These calculated values have been blurred a little, so none is exact

monoclinic hafnium oxide (P2_1/c), substitutional tungsten on the hafnium site complexed with a vacancy on the oxygen sublattice; approximate HSE06; binding energy (positive if they attract) (W_Hf(+2) + v_O(+2) → W_Hf–v_O(+4)): -0.31 eV
zinc-blende GaAs (F-43m), S on As's site next to S on As's site; approximate HSE06 (remark: the host may rearrange around S_As–S_As(0)); binding energy (positive if they attract) (S_As(+1) + S_As(+1) + 2 e⁻ → S_As–S_As(0)): 0.09 eV
quartz (silica) (P3_221), substitutional nitrogen on the oxygen site complexed with substitutional phosphorus on the silicon site; approximate HSE06; binding energy (positive if they attract) (Fermi level at the valence band's top): -0.72 eV
gallium nitride, substitutional manganese on the gallium site complexed with beryllium in an interstitial position; approximate HSE06; binding energy (positive if they attract) (Fermi level at the conduction band's bottom): 1.46 eV
monoclinic zirconia, substitutional tantalum on the zirconium site complexed with interstitial oxygen; approximate HSE06 (remark: Ta_Zr–O_i(-2) is lower with its parts further apart); binding energy (positive if they attract) (Ta_Zr(0) + O_i(-2) → Ta_Zr–O_i(-2)): 0.38 eV
diamond cubic Si (Fd-3m), Zn on Si's site next to interstitial H; approximate HSE06; binding energy (positive if they attract) (Zn_Si(-1) + H_i(+1) → Zn_Si–H_i(0)): 1.11 eV
monoclinic ordered Hf0.5Zr0.5O2 (Pc), substitutional fluorine on the oxygen site complexed with interstitial oxygen, ordered alloy; approximate HSE06 (remark: the host may rearrange around F_O–O_i(+2)); binding energy (positive if they attract) (F_O(+1) + O_i(+1) → F_O–O_i(+2)): 0.32 eV
4H-SiC (P63mc), S on C's site next to a vacancy of Si; approximate HSE06 (remark: S_C–v_Si can rearrange into a lower defect; v_Si can rearrange into a lower defect); binding energy (positive if they attract) (S_C(+2) + v_Si(-2) → S_C–v_Si(0)): 4.96 eV